Estimates, from a fitted model

compound | ML-estimated a lattice parameter [Å]
LiZnPSe4 [I-4] = 5.934
BeSb2Se4 [Fd-3m] = 10.28
Ir0.7Sn0.3O2 [P42/mnm] = 4.541
Mg0.99Fe0.01B2 [P6/mmm] = 3.050
MnCl2O6 [P42/mnm] = 6.70
LiCoTiF6 [P321] = 5.169
Pt3.04Ge0.88P0.064Ta0.016 [Pm-3m] = 4.604
YbB2Rh2N [I4/mmm] = 3.819
Sb6.7Te0.3Mo3 [Im-3m] = 9.49
LaGe0.9P1.1Pd2 [I4/mmm] = 4.357
Sr6Re2ON6 [R-3] = 9.77
S0.9Se0.1 [P3121] = 9.79
EuSn2.88In0.12 [P63/mmc] = 5.838
CsTlF4 [I41/a] = 6.34
Sr2BiNbMg2O8 [P4/mmm] = 4.320
B2Ge4Pb3O14 [P321] = 8.77
Tm5Ir3 [P6122] = 7.76
FeSiCl6 [R-3] = 7.20
BaCu2Al2 [I4/mmm] = 4.507
Bi2BeTiO6 [P4mm] = 4.691
Ca2TmSbO6 [Fm-3m] = 7.46
Cu4MnSiB2 [I4/mcm] = 6.33
Lu0.85Au0.15AgO2 [R-3m] = 4.521
Rb2Pd0.5Au0.5Cl6 [Fm-3m] = 10.22
Lu2Te5 [I4/m] = 6.74
Y6ReO12 [R-3] = 10.33
Hf2CoAg5Ge2 [P4/mbm] = 8.67
La0.9Pt0.1Co10Mo2 [I4/mmm] = 7.52
Mn3Co0.81Cu0.19N0.88 [Pm-3m] = 3.864
Rb4Al3Si3IO12 [P-43n] = 9.16
GdSiPd3 [Pm-3m] = 4.938
Sr2La2CoTe2O12 [R-3m] = 5.426